Surrogate-model predictions

Y(0001)/orthorhombic perovskite-structured CaTiO3(001) | ML-predicted r2SCAN+rVV10 (remark: this method failed a lab check: a work of adhesion's change between two substrates) | work of separation: 2.24 J/m2
P42/mnm Ti2N(110) on Fm-3m Rh2P(111) | ML-predicted r2SCAN+rVV10 | work of separation: 4.44 J/m2